Machine-learning estimates, not calculations

{"compound": "film of NbGa3(112) (I4/mmm) on ZrSiSe(001) (P4/nmm)", "method": "ML-predicted r2SCAN+rVV10", "work of separation [J/m²]": 1.08}
{"compound": "film of Ru5Si3(010) (Pbam) on NbAs(001) (I41md)", "method": "ML-predicted r2SCAN+rVV10", "work of separation [J/m²]": 4.75}
{"compound": "Sc(0001)–Mo2N(100) interface", "method": "ML-predicted r2SCAN+rVV10", "remark": "this method has passed no lab check, and failed one on pairs that react", "work of separation [J/m²]": 3.89}
{"compound": "film of Mo3Ge(100) (Pm-3n) on Cu3VSe4(100) (P-43m)", "method": "ML-predicted r2SCAN+rVV10", "remark": "this method failed a lab check: work of separation", "work of separation [J/m²]": 1.83}